Rough figures, taken from calculations and perturbed at random.

With the approximate r2SCAN (VASP, relaxed) functional, the change in n-type Schottky barrier height for Se for Si in the film (site 15, with 7 Ti and 1 Si as neighbours) at a contact of amorphous Ti0.50Si0.50 on Si, wide sample 6 works out to about -0.1 eV.
The short answer is that the approximate HSE06 hybrid DFT metastable (4−/3−) level relative to the valence band maximum for a vacant gallium site neighboring the fluorine interstitial in GaN (gallium nitride) (remark: v_Ga–F_i(-4) may not be converged; v_Ga–F_i can rearrange into a lower defect) is about 3.0 eV.
Approximate HSE06 hybrid DFT highest transition state energy for dopant hopping for diffusion of silicon-site arsenic via silicon vacancies in 4H-silicon carbide (-2 charge state, unpaired electrons: 1): 3.33 eV.
Approximate HSE06 hybrid DFT | fluorine replacing oxygen neighboring a vacant aluminum site in alpha-alumina (R-3c, rhombohedral) (remark: v_Al can rearrange into a lower defect) | complex binding energy (isolated defects minus complex) for EF at midgap | 1.87 eV
The approximate HSE06 hybrid DFT functional places the complex binding energy (isolated defects minus complex) for neutral defects for antisite arsenic on the gallium sublattice neighboring the hydrogen interstitial in GaAs (gallium arsenide) at about 1.58 eV.
For Bi incorporated on the As sublattice at the In0.25Ga0.75As-on-GaAs(001) interface (areal density 1.56 × 10¹⁴ cm⁻²), the approximate r2SCAN meta-GGA change in the band offsets of In0.25Ga0.75As relative to GaAs is 0.0 eV.
Note that the approximate r2SCAN meta-GGA upper bound to the energy barrier for migration in three dimensions for W_i diffusion in wurtzite beryllium oxide (+2 charge state, unpaired electrons: 2) is about 2.22 eV.
The approximate HSE06 with spin–orbit coupling prediction for the VBO (Al0.25Ga0.75N relative to Al0.5Ga0.5N) of the interface of AlGaN (Al fraction 0.25) with AlGaN (Al fraction 0.5), strained to AlN (0001) (remark: this method failed a lab check: barrier for holes) is 0.4 eV.
Estimated metastable (0/1+) level relative to the valence band maximum for carbon replacing oxygen neighboring chlorine replacing oxygen in β-gallium oxide (C2/m, monoclinic) (approximate HSE06 hybrid DFT): 3.51 eV.
Property: lowest energy found at a separation of 4.34 Å relative to the nearest-neighbor pair (charge state +2); system: fluorine replacing oxygen neighboring fluorine replacing oxygen in alpha-alumina; approximate r2SCAN meta-GGA value: about -0.14 eV.
Note that the approximate HSE06 (Ansatz, on a learned potential's structure, coarse mesh) segregation energy per point defect for a Σ13(510) grain boundary in Cu with C at interstitial site 1, O at the roomy substitutional site and a vacancy at the tight site is -1.4 eV.
With the approximate r2SCAN meta-GGA functional, the partitioning energy (bulk AlN minus bulk GaN) for the Si-on-Al or Si-on-Ga substitutional defect at the interface of AlN on (0001) GaN (areal density 2.85 × 10¹⁴ cm⁻²) works out to about 0.81 eV.
Within the approximate HSE06 with spin–orbit coupling approximation, the VBO (Zn0.5625Mg0.4375S0.8125Te0.1875 relative to Ge) for the interface of Zn0.5625Mg0.4375S0.8125Te0.1875 with Ge, strained to Ge (110) takes the value -2.0 eV.
The approximate HSE06 hybrid DFT data give the (1+/3+) level relative to the valence band maximum for fluorine replacing oxygen neighboring a vacant oxygen site in rutile (titanium dioxide) (remark: sensitive to the host's soft mode; F_O–v_O(+3) may not be converged) as about 2.85 eV.
